Machine-learning estimates for real and hypothetical materials:

When Be substituting for Al in BaAl4O7 (Pmn2_1) is calculated with ML-r2SCAN with HSE06 band edges (remark: further charges may be stable), the transition level above valence band (0/-1) is 1.87 eV.

When P vacancy in Ag3Rb2Si3P6 (I-43m) is calculated with ML-r2SCAN with HSE06 band edges (remark: further charges may be stable), the transition level above valence band (0/-1) is 0.29 eV.

We ran ML-r2SCAN with HSE06 band edges on Si substituting for B in Cu2AlBSe4 (I-4) (remark: further charges may be stable) and found that its transition level above valence band (0/-1) is 1.76 eV.

We ran ML-DD-RSH-CAM on Mg substituting for In in Cu8ScIn7Se8S8 (C2) (remark: further charges may be stable) and found that its transition level above valence band (0/-1) is 0.35 eV.

When a U-on-Cs antisite defect in Cs2ThUS6 (Fm-3m) is calculated with ML-HSE (remark: further charges may be stable), the transition level above valence band (0/-1) is 1.70 eV.

We ran ML-r2SCAN+rVV10 with HSE06 band edges on a Te-site vacancy in Cd3ZnTe4 (P-43m) (remark: further charges may be stable) and found that its transition level above valence band (0/-1) is 1.54 eV.

When a Se-site vacancy in Tl3AsSeS3 (P6_3) is calculated with ML-HSE (remark: further charges may be stable), the transition level above valence band (0/-1) is 1.55 eV.

We ran ML-HSE on W substituting for Nb in Li4P3NbO12 (R3) (remark: further charges may be stable) and found that its transition level above valence band (0/-1) is 4.56 eV.

When an I-site vacancy in Ra(SH)I (Pnma) is calculated with ML-HSE (remark: further charges may be stable), the transition level above valence band (0/-1) is 4.27 eV.

When Sn substituting for vanadium in LaV3O9 (P2_1/m) is calculated with ML-HSE (remark: further charges may be stable), the transition level above valence band (0/-1) is 1.67 eV.

We ran ML-HSE on Cr substituting for Sn in β-tin(II) tetraborate (remark: further charges may be stable) and found that its transition level above valence band (0/-1) is 3.85 eV.

We ran ML-HSE on a F-site vacancy in CdF2 (cadmium difluoride) (P4_2/mnm) (remark: further charges may be stable) and found that its transition level above valence band (0/-1) is 4.79 eV.

When a Rb-site vacancy in CsRb2Er(PO4)2 (P-3m1) is calculated with ML-r2SCAN with HSE06 band edges (remark: further charges may be stable; 4f levels left out), the transition level above valence band (0/-1) is 1.43 eV.

We ran ML-DD-RSH-CAM on an In-site vacancy in InBS3 (Cc) (remark: further charges may be stable) and found that its transition level above valence band (0/-1) is 1.18 eV.

We ran ML-HSE on C substituting for Sb in In3AlSb4 (I-42m) (remark: further charges may be stable) and found that its transition level above valence band (0/-1) is 0.01 eV.

When F substituting for Se in In4SnSe7 (Pc) is calculated with ML-HSE (remark: further charges may be stable), the transition level above valence band (0/-1) is 1.49 eV.